# Predictions of a model fitted to DFT for materials that may not exist

When Zn2MgSi2O7 in Cmcm is calculated with ML-DFT (r2SCAN), the conduction-band effective mass is 0.44 m_e.
When NpOCl5 in Pna2_1 is calculated with ML-r2SCAN+rVV10, the conduction-band effective mass is 30 m_e.
When Pb(NH3)4(OH)F2·2H2O in P-1 is calculated with ML-r2SCAN+U+rVV10, the conduction-band effective mass is 1.02 m_e.
We ran ML-r2SCAN+U on MnHfF6 in C2/m and found that its conduction-band effective mass is 0.68 m_e.
When Ca2Fe2MoP2O13 in Pmn21 is calculated with ML-r2SCAN+U, the conduction-band effective mass is 19.8 m_e.
We ran ML-r2SCAN+rVV10 on BiAlSe in P2_1/m and found that its conduction-band effective mass is 0.30 m_e.
We ran ML-r2SCAN+rVV10 on RbCs2BiSe3 in P-1 and found that its conduction-band effective mass is 2.15 m_e.
We ran ML-r2SCAN+rVV10 on Pb18Ti5TeO36 in Ibam and found that its conduction-band effective mass is 1.34 m_e.
We ran ML-r2SCAN+rVV10 on TlInSnCl6 in I4/m and found that its conduction-band effective mass is 0.97 m_e.
When Mg2Cd2OF6 in Fd-3m is calculated with ML-r2SCAN+rVV10, the conduction-band effective mass is 0.47 m_e.
We ran ML-r2SCAN+rVV10 on KTl2InCl6 in R-3 and found that its conduction-band effective mass is 1.11 m_e.
We ran ML-r2SCAN, without spin-orbit coupling, over all directions on potassium metagermanate in P2_12_12_1 and found that its conduction-band effective mass is 0.46 m_e.
When NaLaCdCl6 in P-31c is calculated with ML-r2SCAN+rVV10, the conduction-band effective mass is 3.9 m_e.
We ran ML-r2SCAN+rVV10 on KLaSe2 in R-3m and found that its conduction-band effective mass is 0.64 m_e.
We ran ML-r2SCAN+U on Mg(VO)2(AsO4)2 in Fdd2 and found that its conduction-band effective mass is 2.9 m_e.
When ZnMnTeO6 in C2221 is calculated with ML-DFT (r2SCAN), the conduction-band effective mass is 2.67 m_e.